Machine-learning estimates, not calculations

baddeleyite (zirconium(IV) oxide), Be–W defect pair (Be_Zr–W_Zr) / ML-DFT-HSE06 / binding energy (positive if they attract) (between neutral defects): 4.89 eV